ML-r2SCAN+rVV10 gives the neutral Sb vacancy (V$_{\mathrm{Sb}}$) in monoclinic Y$_2$C$_3$Sb in Cm, #8 (under antimony-rich conditions) an E$_{form}$ of 1.6 eV. ML-DFT (r2SCAN) predicts that Mg4Co2In5 in R-3m has a plasma energy of 3.5 eV. ML-r2SCAN+rVV10 with HSE06 band edges predicts that Cd on the In site (Cd$_{\mathrm{In}}$) in rhombohedral CdInSbS in R3m, #160 (remark: further charges may be stable) has a (0/1-) defect level above the top of the valence band of 0.0 eV. ML-r2SCAN+rVV10 predicts that triclinic Ta$_3$As$_3$Pd$_3$S$_{10}$O$_5$ in P$\bar{1}$, #2 has a hole effective mass m$_p$* of 2.6 m_0.